Rough figures, taken from calculations and perturbed at random.

Estimated segregation energy per defect for Cu Σ11(113) GB + O_i (site 1) + O_i (site 2) in a ×2 cell (approximate r2SCAN meta-GGA): -0.52 eV.
Estimated segregation energy per defect for the rhodium Σ11(113) boundary hosting oxygen in interstitial void no. 1 (approximate r2SCAN (VASP, on a learned potential's structure, cutoff ev: 450, grain ang: 14, mesh ang: 32, relaxed ang: 9, semicore: True)): about -1.4 eV.
For the segregation energy per defect for a Ru (10-15) grain boundary with interstitial S at site 3 and substitutional O at the loose site, the approximate r2SCAN meta-GGA value is about -1.46 eV.
Evaluating the segregation energy per defect for a Σ19(331) grain boundary in Ir with Si in hole 1 with approximate r2SCAN (Ansatz, relaxing) gives about -1.15 eV.
Density functional theory with approximate r2SCAN (Ansatz, on a learned potential's structure, mesh ang: 32) puts the segregation energy per defect for a Σ3(111) grain boundary in Mo with its roomy atom taken out, in a 2-fold cell at about -2.2 eV.
This section concerns a Σ5(310) grain boundary in Mo with O in hole 3, whose segregation energy per defect in approximate r2SCAN meta-GGA is -2.17 eV.
